amorphous Zn48In38S14 oxide was studied in ML-r2SCAN+rVV10 (remark: a learned potential made the glass), where its Young's modulus equals 90 GPa. Within ML-r2SCAN+rVV10, amorphous Sc71Ta21Si8 oxide (remark: a learned potential made the glass) is found to have a Young's modulus of 125 GPa. Within ML-r2SCAN+rVV10, glassy germanium-antimony-tellurium (11 at.% Ge, 28 at.% Sb and 61 at.% Te) (remark: a learned potential made the glass) is found to have a Young's modulus of 21 GPa. Within ML-DFT (r2SCAN), amorphous Fe52B24Si24 (remark: a learned potential made the glass; the modulus is about 15% above a fully relaxed glass's) is found to have a Young's modulus of 198 GPa. Within ML-r2SCAN+rVV10, glassy Zr16.8Nb9.8Ti5.1O68.3 (remark: a learned potential made the glass) is found to have a Young's modulus of 116 GPa. glassy Al19.1B18.3Mg3.3O59.3 was studied in ML-r2SCAN+rVV10 (remark: a learned potential made the glass), where its Young's modulus equals 92 GPa. Within ML-r2SCAN+rVV10, glassy Si38.9Te2.9O7.6N50.7 (remark: a learned potential made the glass) is found to have a Young's modulus of 224 GPa. glassy germanium-antimony-selenium (24 at.% Ge, 29 at.% Sb and 47 at.% Se) was studied in ML-r2SCAN+rVV10 (remark: a learned potential made the glass), where its Young's modulus equals 25 GPa. Within ML-r2SCAN+rVV10, glassy Al30.5Si4.8B4.4O57.3N3 (remark: a learned potential made the glass) is found to have a Young's modulus of 140 GPa. melt-quenched amorphous cobalt-yttrium-phosphorus (61 at.% Co, 15 at.% Y and 24 at.% P) was studied in ML-DFT (r2SCAN) (remark: a learned potential made the glass; the modulus is about 15% above a fully relaxed glass's), where its Young's modulus equals 133 GPa. amorphous Al89La11 oxide was studied in ML-r2SCAN+rVV10 (remark: a learned potential made the glass), where its Young's modulus equals 137 GPa. Within ML-r2SCAN+rVV10, amorphous As19Ge13Si8Te60 (remark: a learned potential made the glass) is found to have a Young's modulus of 20 GPa. Within ML-r2SCAN+rVV10, glassy Te19.1Ba14.2Nb4.1O62.6 (remark: a learned potential made the glass) is found to have a Young's modulus of 35 GPa. Within ML-r2SCAN+rVV10, glassy Al16.9Hf13.1Nb5.3O64.7 (remark: a learned potential made the glass) is found to have a Young's modulus of 142 GPa. Within ML-r2SCAN+rVV10, glassy Si15.6Y12.4Sn7.4O64.6 (remark: a learned potential made the glass) is found to have a Young's modulus of 94 GPa. Within ML-r2SCAN+rVV10, glassy arsenic-tellurium-selenium (6 at.% As, 9 at.% Te and 85 at.% Se) (remark: a learned potential made the glass) is found to have a Young's modulus of 13 GPa. Within ML-r2SCAN+rVV10, glassy arsenic-phosphorus-selenium (10 at.% As, 4 at.% P and 86 at.% Se) (remark: a learned potential made the glass) is found to have a Young's modulus of 12 GPa. Within ML-DFT (r2SCAN), amorphous Fe66P23B11 (remark: a learned potential made the glass; the modulus is about 15% above a fully relaxed glass's) is found to have a Young's modulus of 159 GPa. amorphous C74W26 at 2.855 g/cm³ was studied in ML-r2SCAN+rVV10 (remark: a learned potential made the glass), where its Young's modulus equals 486 GPa. Within ML-r2SCAN+rVV10, glassy Si27.6Y6.3B3.4O48.9N13.8 (remark: a learned potential made the glass) is found to have a Young's modulus of 95 GPa. glassy Ti27.8La3.7Si2.4O66 was studied in ML-r2SCAN+rVV10 (remark: a learned potential made the glass), where its Young's modulus equals 113 GPa. Within ML-r2SCAN+rVV10, amorphous Al56C28Ni16 oxide (remark: a learned potential made the glass) is found to have a Young's modulus of 112 GPa. Within ML-r2SCAN+rVV10, glassy SiC0.264N0.125 (2.215 g/cm3) (remark: a learned potential made the glass) is found to have a Young's modulus of 121 GPa. Within ML-r2SCAN+rVV10, glassy germanium-silicon-tellurium-selenium (17 at.% Ge, 4 at.% Si, 20 at.% Te and 59 at.% Se) (remark: a learned potential made the glass) is found to have a Young's modulus of 15 GPa.